A fitted model's guesses for possibly hypothetical materials (not first-principles results):

We ran ML-r²SCAN+U and HSE06 on Bi2AlCrO6 (Pbcn) and found that its ε∞ is 5.6. When the PtTe₂–ML phosphorene interface is calculated with ML-r²SCAN+rVV10 with HSE06 band edges (remark: this method failed a lab check), the barrier height ΦBn is 0.5 eV. We ran ML-HSE06 hybrid DFT on Mg2TiNbO5N (Pbca) and found that its ε∞ is 4.7. When ZrCo₂Ir₃ (R3m) is calculated with ML-r2SCAN meta-GGA, the compression modulus is 246 GPa. We ran ML-r2SCAN meta-GGA on W₃Pd/HfSiO₄ (remark: a learned potential made the glass; this method failed a lab check) and found that its effective work function is 4.4 eV. We ran ML-r2SCAN meta-GGA on a dilute Fe solute in Pt (Fm-3m) and found that its solution energy relative to the elemental solute is -1.4 eV. We ran an ML model of a dielectric-dependent hybrid+SOC on KNbO3/SrSn0.25Ti0.75O3 on SrHf0.25Ti0.75O3(001) (remark: this method failed a lab check) and found that its VBO (KNbO₃ relative to SrSn₀.₂₅Ti₀.₇₅O₃) is 0.0 eV. When La2TiO5 (Pnma) is calculated with ML-r2SCAN meta-GGA, the static k value is 25. When Ti₂WO₆ (P1̄) is calculated with ML-r²SCAN+U, the shear modulus is 108 GPa. When RuIrP (P6̄2m) is calculated with ML-r2SCAN meta-GGA, the compression modulus is 296 GPa. We ran ML-HSE06+SOC on GaAsSb (81.25% Sb)/ZnS₀.₂₅Se₀.₄₃₇₅Te₀.₃₁₂₅, (110) orientation, at the in-plane lattice constant of GaAs (remark: this method failed a lab check) and found that its VBO (GaAs₀.₁₈₇₅Sb₀.₈₁₂₅ relative to ZnS₀.₂₅Se₀.₄₃₇₅Te₀.₃₁₂₅) is 1.5 eV. We ran ML-r²SCANh on Y5Mo2O12 (C2/m) and found that its static k value is 16.